Predictions of a model fitted to DFT for possibly hypothetical materials

formula & symmetry & system & functional & half the trace of the surface stress tensor (tensile positive) [N/m] \\
\hline
(001) SVO$_{4}$ surface & C2/m & - & ML-r2SCAN & 0.30 \\
CuC2NH2I & P-1 & (1-10) surface & ML-r2SCAN+rVV10 & 0.03 \\
SrTl2O4 & I41/a & (101) surface & ML-r2SCAN & 0.37 \\
(110) Bi$_{5}$Zr$_{2}$O$_{12}$ surface & C2/m & - & ML-r2SCAN & 0.13 \\
(102) ZrMn surface & P4/nmm & - & ML-r2SCAN & 0.90 \\
(100) MgCd$_{2}$Se$_{2}$O surface & Cmc2$_{1}$ & - & ML-r2SCAN+rVV10 & 0.04 \\
(10$\bar{1}$2) TlFeMo$_{2}$O$_{8}$ surface & P$\bar{3}$m1 & - & ML-r2SCAN & 0.43 \\
(10$\bar{1}$) Sr$_{2}$Cu$_{2}$ZrO$_{5}$ surface & C2/m & - & ML-r2SCAN & 0.82 \\
(110) YN surface & Fm$\bar{3}$m & - & ML-r2SCAN & 0.64 \\
(112) Ba$_{3}$HfO$_{5}$ surface & I4/mcm & - & ML-r2SCAN & 0.22 \\
Ni3RhPt2 & P4/mmm & (111) surface & ML-r2SCAN & 2.43 \\
(001) BaAg$_{2}$GeSe$_{2}$Te$_{2}$ surface & C2 & - & ML-r2SCAN+rVV10 & 0.65 \\
(100) TiMnSi$_{2}$ surface & Pbam & - & ML-r2SCAN & 0.88 \\
(110) FeAs$_{2}$O$_{6}$ surface & P4$_{2}$/mnm & - & ML-r2SCAN & 1.38 \\
(10$\bar{1}$0) Ni$_{2}$Ga$_{3}$ surface & P$\bar{3}$m1 & - & ML-r2SCAN & 1.27 \\
(010) GeV$_{2}$O$_{3}$Cl$_{8}$ surface & P$\bar{1}$ & - & ML-r2SCAN+rVV10 & -0.01 \\